ML estimates for materials that may not exist (not calculations)

interface between a-Hf0.9Sc0.1O1.95 and InGaAs2
functional: ML-r2SCAN with hybrid band edges
remark: a learned potential made the glass; this method failed a lab check
conduction band offset (CBO, Hf0.9Sc0.1O1.95 relative to InGaAs2): 2.88 eV

interface between a-YO0.86N0.1 and Ge
functional: ML-r2SCAN with hybrid band edges
remark: a learned potential made the glass; this method failed a lab check
conduction band offset (CBO, Y1O0.86N0.1 relative to Ge): 1.80 eV

amorphous Sm2O3 on Si3Ge
functional: ML-r2SCAN with hybrid band edges
remark: a learned potential made the glass; this method failed a lab check; 4f levels left out
conduction band offset (CBO, Sm2O3 relative to Si3Ge): 1.68 eV

amorphous B0.5Ga0.5O0.91N0.39 on GaN
functional: ML-r2SCAN with hybrid band edges
remark: a learned potential made the glass; this method failed a lab check
conduction band offset (CBO, B0.5Ga0.5O0.91N0.39 relative to GaN): 2.06 eV

interface between a-Ta2O5 and GaAs
functional: ML-r2SCAN with hybrid band edges
remark: a learned potential made the glass; this method failed a lab check
conduction band offset (CBO, Ta2O5 relative to GaAs): 1.13 eV

amorphous Nb0.9Sr0.1O1.71N0.43 on InP
functional: ML-r2SCAN with hybrid band edges
remark: a learned potential made the glass; this method failed a lab check
conduction band offset (CBO, Nb0.9Sr0.1O1.71N0.43 relative to InP): 1.07 eV

interface between a-Hf0.9P0.1O1.95 and GaN
functional: ML-r2SCAN with hybrid band edges
remark: a learned potential made the glass; this method failed a lab check
conduction band offset (CBO, Hf0.9P0.1O1.95 relative to GaN): 2.15 eV

interface between a-Si0.8Mg0.2O1.8 and monolayer WSe2
functional: ML-r2SCAN with hybrid band edges
remark: a learned potential made the glass; this method failed a lab check
conduction band offset (CBO, Si0.8Mg0.2O1.8 relative to WSe2): 2.08 eV